compound & symmetry & system & theory & result \\
\hline
Nb$_3$Sb/SiGe(100) stack & - & - & ML-r2SCAN meta-GGA & interface energy 0.8 J/m² \\
lutetium orthoborate & R$\bar{3}$c & - & ML-DD-r2SCANH with spin-orbit coupling & estimated band gap 8.6 eV \\
N64 Ta63 V1 & Fm$\bar{3}$m & - & ML-GGA-PBEsol & energy of formation -1.0 eV/atom \\
Mn1 Ni5 & Amm2 & (101)-oriented surface & ML-r2SCAN meta-GGA & surface energy 2.3 J/m2 \\
Au6 Ca8 Ga13 Ru6 & P4mm & - & ML-r2SCAN meta-GGA & bulk modulus 83 GPa \\
Ba1 Fe6 O12 Sr2 & P1 & - & ML-r2SCAN+rVV10 & estimated band gap 2.0 eV \\
C$_{18}$H$_{18}$PdN$_4$O$_6$ & P$\bar{1}$ & - & ML-r2SCAN+rVV10 & energy of formation -0.3 eV/atom \\
F5 Mn1 O3 Te1 V1 & P$\bar{3}$m1 & - & ML-r2SCAN+U and HSE06 & static permittivity 9 \\
La1 Ni3 Si2 & Imma & - & ML-r2SCAN meta-GGA & energy of formation -0.7 eV/atom \\
Co5 Nb4 Sb5 & I$\bar{4}$ & 300 K & ML-r2SCAN+rVV10 & isotopically pure lattice thermal conductivity 14 W/(m K) \\
Ba9 Ca2 Mn7 Nb2 O35 Si4 & P$\bar{1}$ & - & ML-HSE06 hybrid DFT & estimated band gap 1.8 eV \\
B4 Cu1 La2 Ni4 & C2/m & - & ML-r2SCAN meta-GGA & energy of formation -0.4 eV/atom \\